# Neural-network predictions

With ML-r²SCAN, from the Fermi surface, we obtain for monoclinic Ba$_{6}$PdAs$_{2}$ (space group C2/m) an average Drude plasma frequency of 1.4 eV.

With ML-r²SCAN+rVV10, we obtain for the (401) surface of In4Te5S (space group C2/m) a surface energy σ of 0.3 J/m^2.

With ML-r²SCAN+rVV10, we obtain for AuI(001) on Si(100), fit 2 (remark: this method failed a lab check) a work of separation of 0.5 J/m^2.

Calculations on a neutral oxygen monovacancy in monoclinic RhTaO$_{4}$ (space group P2/c) (O-rich limit) with ML-r²SCAN yield an E$_{f}$ of 4.0 eV.

With ML-r²SCAN, we obtain for a neutral boron monovacancy in cubic strontium hexaboride (space group Pm$\bar{3}$m) (B-rich limit) an E$_{f}$ of 4.9 eV.

With ML-r²SCAN, we obtain for a (210) slab of triclinic NaTiVTe$_{4}$ (space group P1) an electron work function of 4.8 eV.

Calculations on a (100) slab of tetragonal Mg$_{9}$GaSn$_{2}$ (space group P4/mmm) with ML-r²SCAN yield a surface energy σ of 0.7 J/m^2.

Calculations on a (101) slab of orthorhombic Nb$_{4}$Cr$_{2}$Si$_{5}$ (space group Ibam) with ML-r²SCAN yield an electron work function of 4.2 eV.

With ML-r²SCAN, we obtain for a neutral N vacancy in YSc4N5 (space group P63mc) (N-rich) an E$_{f}$ of 2.7 eV.

Calculations on a film of largely disordered PbW on a-Al$_{2}$O$_{3}$ with ML-r²SCAN (remark: a learned potential made the glass) yield an unrelaxed work of separation of 0.5 J/m^2.

With ML-r²SCAN, we obtain for tetragonal AcTaO$_{4}$ (space group I4$_{1}$/a) (remark: without LO-TO splitting) a highest phonon wavenumber at q = 0 (without LO–TO splitting) of 825 cm-1.

With ML-r²SCAN+rVV10, we obtain for triclinic C$_{20}$H$_{39}$N$_{5}$O$_{7}$ (space group P1) a m$_{e}$* of 11 m_e.

Calculations on a (111) slab of cubic CuNiIn$_{2}$ (space group Fm$\bar{3}$m) with ML-r²SCAN yield an electron work function of 4.3 eV.

With ML-r²SCAN, we obtain for Ta and As on each other's sites in Ta2CAs2 (space group P-3m1) (charge: 0) an E$_{f}$ (close antisite pair) of 4.7 eV.

With ML-r²SCAN+rVV10, we obtain for monolayer Sb2Te3 on WSi2(110) an unrelaxed work of separation W$_{sep}$ of 1.4 J/m^2.

Calculations on monoclinic Na$_{16}$Cr$_{15}$O$_{42}$(TeO$_{6}$) (space group P2) with ML-r²SCAN+U yield a predicted electronic band gap of 0.9 eV.

With ML-r²SCAN+rVV10, we obtain for the (100) surface of Ba6RuSn2 (space group Fm-3m) a surface energy σ of 0.5 J/m^2.

Calculations on trigonal AsTeAt (space group P3m1) with ML-r²SCAN+rVV10 yield an effective hole mass of 0.5 m_e.

With ML-r²SCAN+rVV10, we obtain for Y3Cu2Sn3 (space group C2/m) a K$_{0}$ of 81 GPa.

With ML-r²SCAN with HSE06's shift, we obtain for amorphous Si86Ni14 oxynitride with 80% N (remark: a learned potential made the glass; this method failed a lab check) a predicted Tauc gap of 3.9 eV.

Calculations on orthorhombic Ni$_{5}$ZrO$_{4}$(AlO$_{3}$)$_{2}$ (space group Imm2) with ML-r²SCAN yield a modulus of rigidity (G) of 80 GPa.

With ML-HSE, we obtain for the (11-1) surface of C14H8PtN5 (space group C2/c) (from the bulk band edges) an ionization energy of 6.4 eV.

With ML-r²SCAN+rVV10 with HSE06 band edges, we obtain for P213 OsSi(100) on Fm-3m NaF(100) a valence-band offset (film minus the substrate) of 5.5 eV.

Calculations on the a-Hf$_{0.6}$Ga$_{0.4}$O$_{1.1}$N$_{0.47}$/InGaSb$_{2}$ interface with ML-r²SCAN with hybrid band edges (remark: a learned potential made the glass; this method failed a lab check) yield a conduction-band offset (insulator minus the semiconductor) of 2.2 eV.